Machine-learning estimates, not calculations

zinc-blende AlAs (F-43m), Be interstitial migration, charge state +2 by ML-predicted hybrid DFT (HSE06) -> migration barrier 0.5 eV
α-quartz GeO2 (P3121), B interstitial migration, charge state +3 by estimated hybrid DFT (HSE06) -> migration barrier 0.91 eV
C (Fd-3m), Te migration by the vacancy mechanism, diamond-cubic, on C's site, paired with a vacancy of C, charge +2 by surrogate hybrid DFT (HSE06) -> migration barrier 11.36 eV
Ga2O3 (C2/m), Pd migration by the interstitial mechanism, β-phase, charge 0 by estimated DFT (r2SCAN) -> migration barrier 0.36 eV
ZrO2 (P42/nmc), Cr migration by the interstitial mechanism, tetragonal, charge +3 by ML-predicted hybrid DFT (HSE06) -> migration barrier 2.49 eV
Sc2O3 (Ia-3), Ge migration by the interstitial mechanism, bixbyite, charge +4 by ML-estimated DFT (r2SCAN) -> migration barrier 2.09 eV
zinc-blende BAs (F-43m), vanadium interstitial migration, charge state 0 by ML-hybrid DFT (HSE06) -> migration barrier 2.65 eV
β-Si3N4 (P63/m), Se interstitial migration, charge state +1 by ML-estimated hybrid DFT (HSE06) -> migration barrier 0.44 eV
LaAlO3 (R-3c), W migration by the interstitial mechanism, rhombohedral, charge +3 by ML-predicted hybrid DFT (HSE06) -> migration barrier 2.24 eV
bixbyite Y2O3 (Ia-3), Bi interstitial migration, charge state +1 by ML-predicted DFT (r2SCAN) -> migration barrier 1.25 eV
LiTaO3 (R3c), Sb migration by the interstitial mechanism, rhombohedral, charge +5 by surrogate hybrid DFT (HSE06) -> migration barrier 3.58 eV
diamond-cubic Si (Fd-3m), Ge interstitial migration, charge state +1 by surrogate hybrid DFT (HSE06) -> migration barrier 1.01 eV
hexagonal La2O3 (P-3m1), diffusion of O-site As via O vacancies, charge state +1 by estimated DFT (r2SCAN) -> migration barrier 2.05 eV
zinc-blende GaSb (F-43m), diffusion of Ga-site Sn via Ga vacancies, charge state 0 by estimated hybrid DFT (HSE06) -> migration barrier 1.73 eV
zinc-blende ZnTe (F-43m), Zr interstitial migration, charge state +2 by surrogate DFT (r2SCAN) -> migration barrier 1.24 eV
wurtzite BeO (P63mc), diffusion of Be-site Ta via Be vacancies, charge state +1 by ML-hybrid DFT (HSE06) -> migration barrier 2.71 eV